# Estimates from a network trained on simulations for possibly hypothetical materials

Task: estimate the ML-DD-r2SCANH with spin-orbit coupling result for AuSeO4 (P-1).
Answer: predicted VBM–CBM gap 2.7 eV

Task: estimate the ML-r²SCAN result for La3BiO3 (C2/m) (at a temperature of 300 K).
Answer: κ_lat without phonon-isotope scattering 2.2 W/m-K

Q: What does ML-r2SCAN+U give for CrZrTaO6 (P42nm)?
A: The effective mass of holes is 8 mₑ.

Q: What does ML-r2SCAN+rVV10 give for vanadium(110) on top of indium tantalate (−111) (wolframite structure) (remark: this method failed a lab check)?
A: The ideal work of separation is 3.1 J/m2.

Task: estimate the ML-r2SCAN with HSE06 band edges result for interstitial H in InGa7N8 (Cm) (in the growth that favours it most) (remark: further charges may be stable).
Answer: E_form (EF at midgap) 1.3 eV

Q: What does ML-HSE06, on the structure from r2SCAN+U give for Hf3CuO6 (Amm2)?
A: The ε∞ is 5.0.

Q: What does ML-r2SCAN+U give for NiTeO3 (nickel tellurite) (Pnma)?
A: The average electron effective mass is 2.7 mₑ.

Task: estimate the ML-r²SCAN result for the interchange of one In atom and one La atom in La3In5 (Cmcm) (charge: 0).
Answer: defect formation energy E_form of a closely spaced antisite pair 1.9 eV

Q: What does ML-r²SCAN give for TaZn(221) surface (P42/mmc)?
A: The specific surface energy is 2.3 J/m2.

Q: What does ML-r2SCAN+D3 give for Te49Ge43As8 glass (remark: a learned potential made the glass)?
A: The predicted Eg (without band tails) is 1.0 eV.

Task: estimate the ML-r²SCAN result for iron monosilicide on a-ZrO2 (remark: a learned potential made the glass; this method failed a lab check).
Answer: eWF 4.1 eV

Task: estimate the ML-r2SCAN with HSE06 band edges result for gallium-site zirconium (ZrGa) in Zn2Ga2S5 (Pmma) (under the most favorable growth conditions for the defect) (remark: further charges may be stable).
Answer: E_form (EF at midgap) 1.0 eV

Task: estimate the ML-r²SCAN result for Co3Cu2Sn3Rh4 (P-3m1).
Answer: Drude plasma frequency calculated with r2SCAN 4.0 eV

Q: What does ML-r2SCAN+rVV10 with HSE06 band edges give for the tetragonal chromium dioxide (101)/perovskite neodymium scandate (101) interface (remark: this method failed a lab check; 4f levels left out)?
A: The φBn is 4.1 eV.

Task: estimate the ML-r²SCAN result for Ti3TaIn5 (R32).
Answer: resistivity ρ at 300 K 54 uOhm cm

Q: What does ML-r²SCAN give for Bi8BSe4S3 (R-3m)?
A: The bulk elastic modulus is 37 GPa.

Task: estimate the ML-r2SCAN with HSE06's shift result for amorphous Nb58Si27Te15 oxide (remark: a learned potential made the glass; this method failed a lab check).
Answer: predicted optical band gap (Tauc) 4.1 eV

Task: estimate the ML-r²SCAN result for Na2Mn2S5 (Cmcm).
Answer: average electron effective mass 1.1 mₑ

Task: estimate the ML-r²SCAN result for LaVTi (Cmcm).
Answer: formation energy per atom 0.1 eV/atom

Task: estimate the ML-r²SCAN result for CsU3O9(11-21) surface (P6/mmm).
Answer: vacuum work function 4.5 eV

Q: What does an ML model of a dielectric-dependent hybrid + SOC give for the PbHf0.75Ti0.25O3/potassium tantalate heterojunction (substrate: PbSn0.5Ti0.5O3(001)) (remark: this method failed a lab check)?
A: The valence band offset ΔEv (positive if lower in the second layer) is 1.0 eV.

Q: What does ML-r²SCAN give for ReTi3N (Pmn21)?
A: The formation energy per atom is -1.0 eV/atom.

Q: What does ML-r2SCAN+rVV10 give for Hf0.86Sn0.14O2 glass (remark: a learned potential made the glass)?
A: The density is 9.1 g/cm³.

Q: What does ML-r2SCAN+rVV10 give for Ta2O5-GeO2 glass (49.3 mol% Ta2O5, balance GeO2) (remark: a learned potential made the glass)?
A: The per-atom formation energy is -2.6 eV/atom.

Q: What does ML-r2SCAN with hybrid band edges give for amorphous Hf0.7Gd0.3O1.13N0.48 on GaN (remark: a learned potential made the glass; this method failed a lab check)?
A: The conduction band offset ΔEc (positive if lower in the semiconductor) is 1.2 eV.

Q: What does ML-r²SCAN give for an amorphous SiO2/HfO2 stack with an oxide layer whose cations are 75% phosphorus and 25% silver (remark: a learned potential made the glass; this method failed a lab check; the HfO2 is largely crystalline)?
A: The threshold voltage shift is -0.79 V.

Task: estimate the ML-r²SCAN result for GeO2-Al2O3 glass (32.5 mol% Al2O3, balance GeO2) (remark: a learned potential made the glass).
Answer: zero-frequency dielectric constant 8

Task: estimate the ML-r2SCAN+rVV10 with HSE06 band edges result for P63/mmc La(0001) on R-3m Bi2GeTe4(0001) (remark: this method failed a lab check).
Answer: φBn -0.3 eV

Task: estimate the ML-HSE result for LiTlMg4Zn2O8 (I4/mmm).
Answer: predicted VBM–CBM gap 2.2 eV

Task: estimate the ML-r²SCAN result for crystalline MoScN2 on a-HfSiO4 (remark: a learned potential made the glass; this method failed a lab check).
Answer: eWF 3.9 eV

Task: estimate the ML-HSE06 with spin-orbit coupling where it matters, over all directions result for Ba3CaSn2O6 (P-3m1).
Answer: average electron effective mass 0.6 mₑ

Q: What does ML-r²SCAN give for the interchange of one Ce atom and one Sb atom in CeSb2 (cerium diantimonide) (Pnma) (charge: 0)?
A: The defect formation energy E_form of a closely spaced antisite pair is 2.6 eV.